C6H12N2O5 (Cmcm) / ML-r2SCAN+rVV10 / estimated band gap 4.48 eV
Na4MgSi2Te6 (No. 6) / ML-r2SCAN+rVV10 / estimated band gap 2.11 eV
KF7Ti5Nb3N16 (No. 99) / ML-DFT (r2SCAN) / estimated band gap 0.00 eV
CaPtAl2Re (I4mm) / ML-DFT (r2SCAN) / estimated band gap 0.00 eV
Al2Fe4SiIr4 (No. 12) / ML-DFT (r2SCAN) / estimated band gap 0.00 eV
SnTcO4 (I41md) / ML-DFT (r2SCAN) / estimated band gap 1.02 eV
Mg2NbN3 (No. 36) / ML-DFT (r2SCAN) / estimated band gap 3.15 eV
NiBi3 (No. 62) / ML-r2SCAN+rVV10 / estimated band gap 0.00 eV